All values below are estimates from a machine-learned model of what the named method would give, not calculations or measurements. Some random noise has been added.

According to ML-predicted HSE06, the interstitial-to-cluster binding energy for the B interstitial attached to the vacancy-centred Sb2V cluster in germanium (remark: all defects neutral) equals 4.50 eV.
At the ML-predicted HSE06 level, the interstitial detachment energy (cost of moving the added interstitial far from the cluster, all species neutral) for the dopant-decorated vacancy Te3V in Ge (Fd-3m) with the W interstitial attached is about 1.62 eV.
At the ML-predicted HSE06 level, the association energy (energy released on pairing, with all species neutral) for a pair of adjacent defects in SiGe comprising Ag at a site normally held by Si and the Na_Ge substitutional defect is about 2.0 eV.
Checked the ML-predicted HSE06 incremental binding energy (separate cluster and interstitial minus the combined complex, all neutral) for a complex of one vacancy and three Zn on adjoining lattice sites in germanium with the Ta interstitial attached and got about 2.4 eV.
For Zr at an interstitial site added to a vacancy decorated with two Te on adjacent substitutional sites in Ge (Fd-3m) (remark: all defects neutral), we find the ML-predicted HSE06 stepwise interstitial binding energy to be about 2.1 eV.
For the Co interstitial in the first coordination shell of an extra Ag atom between lattice sites in germanium, we find the ML-predicted HSE06 neutral binding energy (referenced to the two isolated neutral defects, positive if pairing is favoured) to be 1.2 eV.
The table lists the ML-predicted HSE06 pair stabilization energy (energy saved by combining two neutral defects into a neutral complex) for the nearest-neighbour pair of one Nb atom in place of a host Si atom and As on a host lattice site in silicon as about 1.2 eV.
Result for the defect in Ge made by adding an interstitial Zn atom to a vacancy with three Se on neighbouring lattice sites, ML-predicted HSE06 level, sequential binding energy (energy with which the preformed neutral cluster holds one further neutral interstitial): 2.7 eV.
Q: What is the ML-predicted HSE06 incremental binding energy (separate cluster and interstitial minus the combined complex, all neutral) for the defect in Si (Fd-3m) made by adding interstitial Zn to a vacancy decorated with four Be on adjacent substitutional sites? A: about 3.0 eV.
Property: binding energy (energy released when two neutral defects form a neutral pair); system: one Na atom in an interstitial position paired with one Hf atom in an interstitial position at nearest-neighbour distance in Si; ML-predicted HSE06 value: about 0.74 eV.
For a system consisting of the Sc interstitial as a nearest neighbour of interstitial Au in Si (Fd-3m), the ML-predicted HSE06 binding energy (energy released when two neutral defects form a neutral pair) is about 1.6 eV.
Estimated binding energy of the added interstitial for an interstitial O atom attached to a vacancy whose nearest neighbours include four As in Si (remark: all defects neutral) (ML-predicted HSE06): 0.99 eV.
Q: What is the ML-predicted HSE06 association energy (energy released on pairing, with all species neutral) for germanium with a single Si atom replacing Ge sitting right next to F on the Ge sublattice? A: 0.7 eV.
For the nearest-neighbour pair of the C interstitial and Ru substituting for Si in silicon, the association energy (energy released on pairing, with all species neutral) expected from ML-predicted HSE06 is 1.44 eV.
Within the ML-predicted HSE06 approximation, the binding energy for the nearest-neighbour pair of Sr on the Ge sublattice and the P_Ge substitutional defect in SiGe (F-43m) (remark: all defects neutral) takes the value 1.32 eV.
Q: What is the ML-predicted HSE06 binding energy for an extra S atom between lattice sites immediately neighbouring Sc at a site normally held by Ge in SiGe, ordered as zinc blende (the real alloy is random) (remark: all defects neutral)? A: 2.15 eV.
